These calculated values have been blurred a little, so none is exact

compound & space group & case & method & charge transition level (-2/-3) below the conduction band minimum [eV] \\
\hline
HfZrO4 & Pc & Sr_Hf-Ta_Hf pair, an ordered alloy & approximate HSE06 & 0.21 \\